# Estimates from a network trained on simulations for possibly hypothetical materials (not simulated directly)

Calculations on F-43m gallium phosphide (110) with a R-3m KSmS2(10-14) overlayer with ML-r2SCAN+rVV10 with HSE06 band edges (remark: 4f levels left out) yield an E_v(KSmS2) - E_v(GaP) of -1.01 eV.